Properties predicted by machine learning for real and hypothetical materials (not calculations)

Formula & Space group & Method & Result \\
\hline
tetragonal AuRu$_{2}$La$_{5}$ & I4/mcm & ML-r2SCAN & plasma frequency 2.34 eV \\
rhombohedral ZnIrMgSr & R3m & ML-r2SCAN & plasma frequency 4.14 eV \\
rhombohedral OsHf$_{2}$C & R$\bar{3}$m & ML-r2SCAN & plasma frequency 4.15 eV \\
tetragonal Sn$_{3}$AlPd$_{4}$La$_{2}$ & P$\bar{4}$m2 & ML-r2SCAN & plasma frequency 4.26 eV \\
monoclinic Ga$_{2}$Ba$_{4}$N & C2/m & ML-r2SCAN & plasma frequency 1.91 eV \\
tetragonal Pd$_{6}$AgAlMn$_{4}$Ca$_{6}$ & I4mm & ML-r2SCAN & plasma frequency 2.83 eV \\
orthorhombic Ir$_{11}$Co$_{18}$InTi$_{15}$La$_{3}$ & Immm & ML-r2SCAN & plasma frequency 1.96 eV \\
Cr2Pd4Ni3 & C2/m & ML-r2SCAN & plasma frequency 2.72 eV \\
monoclinic MnZrTe$_{4}$ & P2$_{1}$/c & ML-r2SCAN & plasma frequency 1.63 eV \\
BaNi4As2 & Cmmm & ML-r2SCAN & plasma frequency 3.64 eV \\
tetragonal Ru$_{4}$HoB$_{4}$ & I4$_{1}$/acd & ML-r2SCAN & plasma frequency 2.07 eV \\
La2Au4YV3 & P-4m2 & ML-r2SCAN & plasma frequency 1.83 eV \\
orthorhombic Sn$_{3}$Ti$_{15}$Ge$_{5}$Sb$_{9}$Se$_{4}$ & Cmm2 & ML-r2SCAN & plasma frequency 2.22 eV \\
BiFePO6 & P-31c & ML-r2SCAN & plasma frequency 1.77 eV \\
tetragonal Ru$_{2}$MnSc & P4/mmm & ML-r2SCAN & plasma frequency 5.19 eV \\
orthorhombic Pt$_{9}$Fe$_{4}$NbBeSc$_{9}$ & Cmmm & ML-r2SCAN & plasma frequency 3.41 eV \\
tetragonal Zn$_{4}$Th & I4/mmm & ML-r2SCAN & plasma frequency 5.16 eV \\
orthorhombic Pd$_{9}$BiNi$_{4}$Cr$_{2}$O$_{20}$ & Cmmm & ML-r²SCAN+U & plasma frequency 1.15 eV \\
orthorhombic Rh$_{3}$Tb$_{2}$Ge$_{5}$ & Ibam & ML-r2SCAN & plasma frequency 2.67 eV \\
Ca5Au4Ga & P4/mmm & ML-r2SCAN & plasma frequency 5.84 eV \\
orthorhombic Ru$_{3}$GaAlHf & Fmm2 & ML-r2SCAN & plasma frequency 4.08 eV \\
tetragonal AlCaN & P4/nmm & ML-r²SCAN, from the Fermi surface & mean plasma frequency 4.08 eV \\
orthorhombic Al$_{2}$ZnLa & Pnma & ML-r2SCAN & plasma frequency 2.68 eV \\
trigonal Ga$_{2}$Pd$_{3}$Mg & P$\bar{3}$m1 & ML-r2SCAN & plasma frequency 7.20 eV \\
rhombohedral Pt$_{2}$Ca$_{5}$ & R$\bar{3}$m & ML-r2SCAN & plasma frequency 2.69 eV \\
TiRh4Zn3 & P4/mmm & ML-r2SCAN & plasma frequency 4.62 eV \\
PdAlSi & Pnma & ML-r2SCAN & plasma frequency 5.61 eV \\
orthorhombic Co$_{2}$InGe & Pnma & ML-r2SCAN & plasma frequency 2.36 eV \\
trigonal Sc$_{2}$Ru$_{5}$B$_{2}$Zn & P$\bar{3}$m1 & ML-r2SCAN & plasma frequency 3.80 eV \\
tetragonal InPt$_{4}$Ca$_{2}$Ge$_{3}$ & P4/mmm & ML-r2SCAN & plasma frequency 4.80 eV \\
tetragonal PaGeAs & P4/nmm & ML-r2SCAN & plasma frequency 3.60 eV \\
orthorhombic CaB$_{2}$C$_{6}$ & Cmmm & ML-r2SCAN & plasma frequency 3.65 eV \\